Machine-learning estimates, not calculations

With surrogate r2SCAN+rVV10, we obtain for La2SiO5(100) with a Na(110) overlayer (remark: this method failed a lab check: a work of adhesion's change between two substrates) an interfacial work of separation of 0.71 J/m^2.

With surrogate r2SCAN+rVV10, we obtain for L21 Co2MnGe(111) with a FeB-type ZrGe(001) overlayer an interfacial work of separation of 4.13 J/m^2.

With surrogate r2SCAN+rVV10, we obtain for cubic RbF(100) with an orthorhombic SrNbO3(101) overlayer (remark: this method failed a lab check: work of separation) an interfacial work of separation of 1.61 J/m^2.

Calculations on SiO2(001) (P41212) with a tetragonal Zr3GeO8(001) overlayer with surrogate r2SCAN+rVV10 yield an interfacial work of separation of 2.87 J/m^2.